# Learned estimates of DFT results for possibly hypothetical materials

When Ba<sub>5</sub>Nb<sub>3</sub>O<sub>12</sub>F in P6<sub>3</sub>/m is calculated with ML-r²SCAN, the vibrational contribution to the free energy at 1000 K is -304 meV atom⁻¹.
We ran ML-r²SCAN on Cu<sub>2</sub>CdGeTe<sub>4</sub> in P2 and found that its vibrational contribution to the free energy at 1000 K is -490 meV atom⁻¹.
When Sr<sub>2</sub>Sc<sub>2</sub>O<sub>5</sub> in Pbam is calculated with ML-r²SCAN, the vibrational contribution to the free energy at 1000 K is -253 meV atom⁻¹.
When CsKRbI<sub>3</sub> in F-43m is calculated with ML-r2SCAN+rVV10, the vibrational contribution to the free energy at 1000 K is -642 meV atom⁻¹.
When TmAsO4 in P21/c is calculated with ML-r²SCAN, the vibrational contribution to the free energy at 1000 K is -209 meV atom⁻¹.
We ran ML-r2SCAN+rVV10 on Np<sub>3</sub>InSnSe<sub>7</sub> in P6<sub>3</sub> and found that its vibrational contribution to the free energy at 1000 K is -495 meV atom⁻¹.
When Sc<sub>12</sub>Co<sub>6</sub>Te in Im-3 is calculated with ML-r²SCAN, the vibrational contribution to the free energy at 1000 K is -372 meV atom⁻¹.
When Cr<sub>3</sub>OTe in P-4m2 is calculated with ML-r²SCAN, the vibrational contribution to the free energy at 1000 K is -362 meV atom⁻¹.
When K<sub>9</sub>Sr<sub>2</sub>Ca<sub>3</sub>Si<sub>13</sub> in P6<sub>3</sub>mc is calculated with ML-r²SCAN, the vibrational contribution to the free energy at 1000 K is -402 meV atom⁻¹.
We ran ML-r2SCAN+U on Co<sub>5</sub>AlO<sub>8</sub> in R-3m and found that its vibrational contribution to the free energy at 1000 K is -138 meV atom⁻¹.
When NaSn<sub>2</sub>Cl<sub>5</sub> in Pnna is calculated with ML-r2SCAN+rVV10, the vibrational contribution to the free energy at 1000 K is -484 meV atom⁻¹.
We ran ML-r²SCAN on Pt2As2O7 in Fd-3m and found that its vibrational contribution to the free energy at 1000 K is -210 meV atom⁻¹.
When Tl<sub>2</sub>In<sub>2</sub>Ge<sub>3</sub>W<sub>6</sub>F<sub>44</sub> in Pnnm is calculated with ML-r2SCAN+rVV10, the vibrational contribution to the free energy at 1000 K is -314 meV atom⁻¹.
We ran ML-r2SCAN+rVV10 on MgCd<sub>2</sub>Se<sub>3</sub> in Cmc2<sub>1</sub> and found that its vibrational contribution to the free energy at 1000 K is -458 meV atom⁻¹.
We ran ML-r²SCAN on Sr<sub>4</sub>W<sub>3</sub>O<sub>10</sub> in Cmce and found that its vibrational contribution to the free energy at 1000 K is -270 meV atom⁻¹.
We ran ML-r²SCAN on ScCoSn in P-62m and found that its vibrational contribution to the free energy at 1000 K is -389 meV atom⁻¹.